1. intermetallic Ni3Au2Zn2 in I4mm: ML-r2SCAN bulk modulus K 164 GPa
2. amorphous Ge–As–Se (17 at.% Ge, 11 at.% As and 72 at.% Se): ML-r²SCAN+D3 (remark: a learned potential made the glass) ΔE_form -0.09 eV per atom
3. ordered Ta1.5Nb0.5Ni in Fmm2: ML-r2SCAN ħω_p 3.73 eV
4. NdCo2Si2Ni18Ge2 in Imma: ML-r2SCAN bulk modulus K 197 GPa
5. Cu2MgPdO4 in Amm2: ML-r2SCAN hole effective mass 2.28 m_e
6. cubic Sc3InN(100) on top of C15 YRh2(100): ML-r²SCAN+rVV10 (remark: this method failed a lab check) ideal work of separation (W_sep) 3.41 J m-2
7. BaSnO3/LaAl0.5Lu0.5O3 on La0.5Y0.5ScO3(001): an ML model of a dielectric-dependent hybrid + SOC (remark: this method failed a lab check) Ev(BaSnO3) - Ev(LaAl0.5Lu0.5O3) -0.94 eV
8. nickel germanide Ni2Ge in Pnma, (2 1 0) surface plane: ML-RPBE RPBE ΔE_ads(*O) 0.66 eV